Surrogate-model predictions

Task: estimate the ML-predicted HSE06 result for a complex of H at an interstitial site and interstitial Ni at nearest-neighbour separation in monoclinic HfO2.
Answer: binding energy (positive if they attract) (Fermi level at the conduction band's bottom) 0.05 eV